Surrogate-model predictions

crystal & functional & remark & W_sep [J/m2] \\
\hline
Th3P4 (110) (I-43d)/Cu2CdSiTe4 (110) (I-42m) & ML-estimated r2SCAN+rVV10 & - & 1.45 \\
TaO2 (100) (P42/mnm)/Mo5Si3 (100) (I4/mcm) & ML-estimated r2SCAN+rVV10 & - & 2.16 \\
CaTi2O4 (001) (Cmcm)/Cr3C2 (001) (Pnma) & ML-estimated r2SCAN+rVV10 & - & 2.51 \\
Hf (0001) (P63/mmc)/SrCl2 (111) (Fm-3m) & ML-estimated r2SCAN+rVV10 & this method failed a lab check: work of separation & 0.71 \\
ZrPtGe (001) (Pnma)/Ni3Sn4 (20-1) (C2/m) & ML-estimated r2SCAN+rVV10 & - & 2.63 \\
Hf2Si (001) (I4/mcm)/WSi2 (001) (I4/mmm) & ML-estimated r2SCAN+rVV10 & - & 4.52 \\
YGa2 (10-11) (P6/mmm)/Co (0001) (P63/mmc) & ML-estimated r2SCAN+rVV10 & - & 3.15 \\
Ta (100) (Im-3m)/LaPb3 (100) (Pm-3m) & ML-estimated r2SCAN+rVV10 & - & 2.16 \\
VNi3 (001) (I4/mmm)/Cu3Au (100) (Pm-3m) & ML-estimated r2SCAN+rVV10 & - & 4.24 \\
Fm-3m Ir(111) on Fm-3m ScSe(100) & ML-estimated r2SCAN+rVV10 & - & 2.93 \\
SrPd5 (10-10) (P6/mmm)/Pr (0001) (P63/mmc) & ML-estimated r2SCAN+rVV10 & - & 3.74 \\
MgSc2S4 (100) (Fd-3m)/BN (110) (F-43m) & ML-estimated r2SCAN+rVV10 & - & 0.78 \\
W (110) (Pm-3n)/Ti3Ge (110) (I-4) & ML-estimated r2SCAN+rVV10 & - & 4.69 \\
interface between Tl (0001) and Al2O3 (01−12) (corundum type) & ML-estimated r2SCAN+rVV10 & this method failed a lab check: a work of adhesion's change between two substrates & 0.5 \\
Hf (0001) (P63/mmc)/RuB2 (100) (Pmmn) & ML-estimated r2SCAN+rVV10 & - & 4.9 \\
Co2MnSn (110) (Fm-3m)/CoSi2 (110) (Fm-3m) & ML-estimated r2SCAN+rVV10 & - & 3.85 \\